Approximate values from a learned model for real and hypothetical materials (not calculations):

Al2BaP2 (P21/c, #14), F dopant on a P site
functional: ML-r2SCAN with HSE06 band edges
remark: further charges may be stable
(+/0) defect level above the top of the valence band: 1.04 eV

CH3N4NaO2 (P21/c, #14)
functional: ML-r2SCAN and HSE06
static dielectric constant κ: 4.53

ZnNiO3 (P63/mmc), (10-10) surface
functional: ML-r2SCAN+U
E_surf: 1.10 J m⁻²

Na(110) [Im-3m] on ZrO2(111) [Fm-3m]
functional: ML-r2SCAN+rVV10
remark: this method failed a lab check
interfacial work of separation: 0.51 J m⁻²